Estimates, from a fitted model

# ML-estimated Debye characteristic temperature [K]
Li0.3PSe0.1S1.9: 217
CsP: 144
BaPtAl3: 295
NaNiSb: 234
V2CSe: 452
Ca2Si3Ni18Ag2Mo18: 398
NiTe0.7S0.3 (P63/mmc): 263
cubic VAlPt2 (Fm-3m): 251
Ho2Au2Hf: 196
Ru2CrSi: 536
orthorhombic Gd3Pt (Pnma): 160
BaBeTlPS5: 225
ZrPTe: 303
NbOsGe: 304
YAuAs2: 232
CeAl2Ge2: 295
GdRu3In2: 261
Hf2CuIn4: 242
K3BiP0.7Sb1.3O8 (P21/c): 332
GePtSe4: 214
TiLa2Cu2S2O4: 349
Cd2Os2Se7: 205
Hf0.3Zr0.7Si: 490
YGePt (F-43m): 280